Approximate values from a learned model for materials that may not exist (not first-principles results)

- Au₆Zn₅ [Immm, #71]: ML-DFT-r2SCAN E_f -0.18 eV atom⁻¹
- Ir alloyed with S (T = 800 K): ML-DFT-r2SCAN free energy of solute segregation to grain boundaries -1.82 eV
- Sr₃Zn₃Al₂ [Cmcm, #63]: ML-DFT-r2SCAN shear modulus 20.3 GPa
- amorphous Ge₁₆Se₇₈Te₆: ML-r2SCAN+rVV10 (remark: a learned potential made the glass) ΔE_form -0.05 eV atom⁻¹
- Nb₂W₃O₁₄ [C2, #5]: ML-DFT-HSE06 estimated bandgap energy 3.19 eV
- Ag₄SbPt₃Se₈ [R3̄m, #166]: ML-r2SCAN+rVV10 shear modulus 24.3 GPa
- Sr₂CuGe₂O₇ [P4̄2₁m, #113], (1 0 1) facet: ML-DFT-r2SCAN ionisation energy 5.24 eV
- Ru₃Be–a-HfO₂ interface: ML-DFT-r2SCAN (remark: a learned potential made the glass; this method failed a lab check) EWF 4.26 eV
- CsOsWO₆ [P1, #1], N_O defect: ML-r2SCAN with HSE06 band edges (remark: further charges may be stable) (0/1-) defect level above the top of the valence band 1.06 eV
- Al₆Ge₅ [Ibam, #72]: ML-DFT-r2SCAN B_0 72 GPa
- largely disordered PtTi on amorphous SiO2: ML-DFT-r2SCAN (remark: a learned potential made the glass; this method failed a lab check) EWF 3.93 eV
- amorphous Si₀.₄₆La₀.₄₆Mg₀.₀₈O₀.₉₅₃N₀.₄₉₁: ML-DFT-HSE06 (remark: a learned potential made the glass) estimated band gap including tail states 4.03 eV
- amorphous In₂₆Ge₂₀S₅₄: ML-r2SCAN+rVV10 (remark: a learned potential made the glass) Young's modulus E 37.6 GPa
- SrCa₁₅Bi₃₂O₆₄ [C2/m, #12]: ML-r2SCAN+rVV10 E_f -1.89 eV atom⁻¹
- Mg/diamond(001): ML-DFT-r2SCAN specific interface energy γ_i 3.50 J m⁻²
- orthorhombic Sr₂In₂O₅(100)/cubic HfO₂(110): ML-r2SCAN+rVV10 with HSE06 band edges E_v(Sr₂In₂O₅) - E_v(HfO₂) 1.57 eV
- β-AlIn0.25Ga0.75O3/β-Al1.5Ga0.5O3 on β-Al1.5Ga0.5O3(001): an ML model of a dielectric-dependent hybrid + spin-orbit coupling (remark: this method failed a lab check) E_c(β-Al₁.₅Ga₀.₅O₃) - E_c(β-AlIn₀.₂₅Ga₀.₇₅O₃) 0.91 eV
- I4/mmm In(101) on P-3m1 MgBr2(0001): ML-r2SCAN+rVV10 with HSE06 band edges (remark: this method failed a lab check) Schottky barrier Φ_n 1.31 eV
- Sr₂CoWO₆ (strontium cobalt tungstate) [P1̄, #2]: ML-r2SCAN+U and HSE06 static ε_r 21.1
- R-3m Sb(0001) on I41/a NbO2(100): ML-r2SCAN+rVV10 with HSE06 band edges (remark: this method failed a lab check) Schottky barrier Φ_n 0.47 eV
- BaₓPb₁₋ₓSnO₃ (x = 0.5)–BaSnO₃ heterointerface on GdScO₃(001): an ML model of a dielectric-dependent hybrid + spin-orbit coupling (remark: this method failed a lab check) E_v(Ba₀.₅Pb₀.₅SnO₃) - E_v(BaSnO₃) 0.70 eV
- ErGa₃/CdS(0001̄): ML-DFT-r2SCAN specific interface energy γ_i -1.11 J m⁻²
- amorphous Ge30Si27Ga9S34: an ML model of a learned potential density ρ 3.41 g cm⁻³
- Sc11Nb2In2Sb9 [P-1]: ML-DFT-PBEsol B_0 80 GPa
- hexagonal AlN(101̄0) contacted by orthorhombic Pt₂Ge₃(100): ML-r2SCAN+rVV10 with HSE06 band edges (remark: this method failed a lab check) Schottky barrier Φ_n 3.06 eV
- LaPt₅/AlGaSb₂(110): ML-r2SCAN with HSE06 band edges (remark: this method failed a lab check) Schottky barrier Φ_n 0.50 eV
- Cd₂PCl [Pna2₁, #33]: ML-DFT-r2SCAN estimated bandgap energy 1.72 eV
- RbNaBeCl₄ [P2₁/m, #11]: ML-r2SCAN+rVV10 valence-band hole effective mass 2.17 mₑ
- BaSc6Bi4 [P1], (001) surface: ML-DFT-r2SCAN γ_surf 0.61 J m⁻²
- cubic BP(100) contacted by orthorhombic LaRh(001), coincidence cell 2: ML-r2SCAN+rVV10 with HSE06 band edges (remark: this method failed a lab check) Schottky barrier Φ_n 1.10 eV
- monoclinic HfZrO₄(102̄) [ferroelectric hafnia (210)]/cubic BP(110) junction: ML-r2SCAN+rVV10 (remark: this method failed a lab check) separation work 1.45 J m⁻²
- Sn (tin) [Fd3̄m, #227], Nb as a dilute alloying solute: ML-DFT-r2SCAN solution enthalpy referenced to the pure solute element 2.75 eV